Estimated by a model fitted to DFT

When a nearest-neighbor pair of interstitial carbon and a lithium atom occupying a tin site in rutile SnO2 (P42/mnm) is calculated with ML-predicted HSE06, the association energy for Li_Sn(-2) + C_i(+4) → Li_Sn–C_i(+2) is 5.65 eV.
We ran ML-estimated HSE06 on a Ti_Si substitution next to an extra, interstitial lithium atom in 4H-SiC and found that its binding energy for all-neutral constituents is 1.26 eV.
When a complex of a Be atom occupying a Hf site and F replacing an O atom in monoclinic HfO2 (P21/c) is calculated with ML-HSE06, the stabilization energy of the pair in Be_Hf(-2) + F_O(+1) → Be_Hf–F_O(-1) is 1.17 eV.
When a complex of Ga in place of one Mg atom and a P_O substitution in rock-salt MgO is calculated with ML-HSE06, the binding energy for all-neutral constituents is 4.46 eV.
When a complex of Mo on the Ga site and substitutional N on the O sublattice in β-Ga2O3 is calculated with ML-HSE06, the defect-pair binding energy for Mo_Ga(+1) + N_O(0) → Mo_Ga–N_O(+1) is 0.98 eV.
We ran ML-predicted HSE06 on the Zr-on-Ga substitution with a single Na atom replacing Ga as its nearest neighbour in zinc-blende GaP and found that its binding energy, neutral complex from neutral partners is 2.2 eV.
When a single Y atom replacing Ga with a vacancy left by a missing Ga atom as its nearest neighbour in wurtzite GaN is calculated with ML-predicted HSE06, the binding energy (attraction positive) for Y_Ga(0) + v_Ga(+1) → Y_Ga–v_Ga(+1) is 0.46 eV.
When a complex of N in place of one O atom and a F atom at an interstitial site in HfZrO4 (Pc) (an ordered alloy) is calculated with surrogate HSE06, the E_B (neutral) is 1.73 eV.
We ran surrogate HSE06 on a complex of Sb on the Al site and a Cl atom at an interstitial site in wurtzite AlN and found that its binding energy of the +3 complex is -1.21 eV.
We ran surrogate DFT-HSE06 on W on Sc's site next to interstitial vanadium (V, which isn't a vacancy) in cubic Sc2O3 (Ia-3) and found that its association energy (positive if bound) for (W_{Sc}-vanadium_{i})′′′ formed from W_{Sc}′′ + vanadium_{i}′ is 1.65 eV.
When one Ge atom in place of a host Ga atom immediately neighbouring one Fe atom in an interstitial position in zinc-blende GaAs is calculated with ML-predicted HSE06, the binding energy (attraction positive) for Ge_Ga(+1) + Fe_i(+1) → Ge_Ga–Fe_i(+2) is -0.37 eV.
We ran ML-HSE06 on interstitial N paired with a Na interstitial in monoclinic ZrO2 and found that its binding energy of the +2 complex is 0.08 eV.
We ran estimated HSE06 on tin in place of one silicon atom next to an extra, interstitial hydrogen atom in β-Si3N4 and found that its binding energy associated with Sn_Si(0) + H_i(-1) → Sn_Si–H_i(-1) is 1.01 eV.
When the first-neighbour pair formed by the Sn-on-Ge substitution and the Te_Ge substitutional defect in diamond-cubic Ge (Fd-3m) is calculated with ML-estimated HSE06, the E_B (neutral) is 0.06 eV.
We ran ML-HSE06 on C on the As sublattice in the first coordination shell of an extra Cu atom between lattice sites in zinc-blende BAs and found that its Fermi-level-dependent binding energy at the valence band's top is 1.04 eV.
We ran estimated HSE06 on Ti substituting for Hf in the first coordination shell of the Ba-on-Hf substitution in hafnon, HfSiO4 and found that its binding energy with pair and constituents neutral is 0.67 eV.
We ran ML-predicted HSE06 on the first-neighbour pair formed by the Al-on-Ti substitution and B occupying one Ti site in anatase TiO2 (I41/amd) and found that its binding energy (Fermi level at mid-gap) is 0.14 eV.
When one Zr atom in place of a host B atom as a nearest neighbour of Lu on the B sublattice in bulk hexagonal BN is calculated with surrogate HSE06, the binding energy (positive if they attract) (Lu_B(0) + Zr_B(-1) → Lu_B–Zr_B(-1)) is 1.14 eV.
We ran surrogate HSE06 on the N_O-Te_O pair in wurtzite ZnO (P63mc) and found that its binding energy for E_F pinned at mid-gap is 0.39 eV.
We ran surrogate HSE06 on a complex of Be substituting for Zr and interstitial Ni in zircon-type ZrSiO4 and found that its pair binding energy (Be_Zr(-2) + Ni_i(0) → Be_Zr–Ni_i(-2)) is 1.12 eV.
We ran surrogate HSE06 on the Ca_Ga-F_O complex in crystalline InGaZnO4, with Ga and Zn ordered in rows and found that its pair binding energy for a Fermi level at mid-gap is 0.78 eV.
We ran ML-hybrid DFT (HSE06) on a complex of the Co interstitial and the vanadium interstitial in diamond cubic Si (#227) and found that its binding energy (positive if they attract) (Co_i(+1) + vanadium_i(+1) → Co_i–vanadium_i(+2)) is 0.06 eV.
When one Mg atom in place of a host Al atom and Mg occupying one Al site side by side in α-Al2O3 is calculated with surrogate HSE06, the binding energy (positive if they attract) (between neutral defects) is 0.46 eV.
We ran surrogate HSE06 on a complex of the Si-on-La substitution and one Ta atom in place of a host La atom at nearest-neighbour separation in hexagonal La2O3 and found that its association energy for Si_La(+1) + Ta_La(0) → Si_La–Ta_La(+1) is 0.55 eV.